Cu(100)/monolayer ZrNCl contact
functional: ML-r2SCAN+rVV10
work of adhesion W_adh for rigid separation: 0.44 J m-2